Estimates for ideal, clean interfaces

* Cu₂GeTe₃(101) deposited on Co₂MnSn(111): estimated r2SCAN+rVV10 work per unit area to separate the interface into two free surfaces 2.68 J/m^2
* Fm-3m Al(100) on Pm-3m SrMg(100): estimated r2SCAN+rVV10 work per unit area to separate the interface into two free surfaces 1.76 J/m^2
* Ba₂ZnSb₂(110) deposited on Cs₂P₃(111): estimated r2SCAN+rVV10 work per unit area to separate the interface into two free surfaces 0.49 J/m^2
* PdGe(101) deposited on α-W(110): estimated r2SCAN+rVV10 work per unit area to separate the interface into two free surfaces 3.82 J/m^2
* SrN₆(011) deposited on Cu₂O(110): estimated r2SCAN+rVV10 work per unit area to separate the interface into two free surfaces 0.93 J/m^2
* P-43m Cu3NbSe4(100) on P-4m2 AlInP2(001) [zincblende (100)]: estimated r2SCAN+rVV10 work per unit area to separate the interface into two free surfaces 1.13 J/m^2
* Pt₃Ge(211) deposited on VIr₃(110): estimated r2SCAN+rVV10 work per unit area to separate the interface into two free surfaces 4.58 J/m^2
* TaS₂(0001) deposited on CoSi₂(111): estimated r2SCAN+rVV10 work per unit area to separate the interface into two free surfaces 1.25 J/m^2
* Pb(111) coating on rutile-structured IrO₂(101): estimated r2SCAN+rVV10 (remark: this method has passed no lab check, and failed one on pairs that react) reversible work per unit area to separate the interface into two free surfaces 1.62 J/m^2
* ThOTe(001) deposited on RuSe₂(100): estimated r2SCAN+rVV10 work per unit area to separate the interface into two free surfaces 1.13 J/m^2
* SrSn(001) deposited on KInTe₂(211): estimated r2SCAN+rVV10 (remark: this method failed a lab check: work of separation) work per unit area to separate the interface into two free surfaces 0.72 J/m^2
* Al(100) deposited on ScPt₃(110): estimated r2SCAN+rVV10 work per unit area to separate the interface into two free surfaces 4.91 J/m^2
* HfTe₃(001) deposited on Ba₂Bi₂O₅(011): estimated r2SCAN+rVV10 (remark: this method failed a lab check: work of separation) work per unit area to separate the interface into two free surfaces 0.4 J/m^2
* NiAs(101̄1) deposited on FeB(001): estimated r2SCAN+rVV10 work per unit area to separate the interface into two free surfaces 2.78 J/m^2
* Mo(100) deposited on YH₂(110): estimated r2SCAN+rVV10 work per unit area to separate the interface into two free surfaces 2.35 J/m^2
* cubic GeTe(100) deposited on BaS₃(001): estimated r2SCAN+rVV10 work per unit area to separate the interface into two free surfaces 0.31 J/m^2
* Al(001) coating on TiSi₂(001) (C54 type): estimated r2SCAN+rVV10 (remark: this method has passed no lab check, and failed one on pairs that react) reversible work per unit area to separate the interface into two free surfaces 2.5 J/m^2
* Cs(100) deposited on Lu(101̄1): estimated r2SCAN+rVV10 work per unit area to separate the interface into two free surfaces 0.59 J/m^2
* Fe₃Si(110) deposited on Ir₂Si(100): estimated r2SCAN+rVV10 work per unit area to separate the interface into two free surfaces 4.24 J/m^2
* HoS(100) deposited on CuAl₂(101): estimated r2SCAN+rVV10 work per unit area to separate the interface into two free surfaces 1.44 J/m^2
* Ca₃PN(110) deposited on BeSiN₂(010): estimated r2SCAN+rVV10 work per unit area to separate the interface into two free surfaces 1.08 J/m^2
* LaPd₃(100) deposited on Mg₂NF(001): estimated r2SCAN+rVV10 (remark: this method failed a lab check: work of separation) work per unit area to separate the interface into two free surfaces 1.93 J/m^2
* Nb₂GaC(0001) deposited on Fe(110): estimated r2SCAN+rVV10 work per unit area to separate the interface into two free surfaces 4.91 J/m^2
* Ti₂O(101̄0) deposited on Au(111): estimated r2SCAN+rVV10 work per unit area to separate the interface into two free surfaces 4.3 J/m^2
* CaH₂(001) deposited on GeS(100): estimated r2SCAN+rVV10 work per unit area to separate the interface into two free surfaces 0.53 J/m^2
* FeAs₂(101) deposited on SnSe(010) [Cmcm]: estimated r2SCAN+rVV10 work per unit area to separate the interface into two free surfaces 1.2 J/m^2
* Ag(110) deposited on ZnSnSb₂(110): estimated r2SCAN+rVV10 (remark: this method failed a lab check: work of separation) work per unit area to separate the interface into two free surfaces 1.27 J/m^2
* TmTl(100) deposited on VTc(111): estimated r2SCAN+rVV10 work per unit area to separate the interface into two free surfaces 3.6 J/m^2
* RuAl(110) deposited on Ta₂Si(112): estimated r2SCAN+rVV10 work per unit area to separate the interface into two free surfaces 4.33 J/m^2
* Os(101̄0) deposited on cubic GeTe(100): estimated r2SCAN+rVV10 (remark: this method failed a lab check: work of separation) work per unit area to separate the interface into two free surfaces 2.87 J/m^2
* MoSi₂(101) deposited on Ge₂As₂Te₅(0001): estimated r2SCAN+rVV10 (remark: this method failed a lab check: work of separation) work per unit area to separate the interface into two free surfaces 1.08 J/m^2
* V(110) coating on scheelite-structured CaMoO₄(112): estimated r2SCAN+rVV10 (remark: this method failed a lab check: a work of adhesion's change between two substrates) reversible work per unit area to separate the interface into two free surfaces 2.24 J/m^2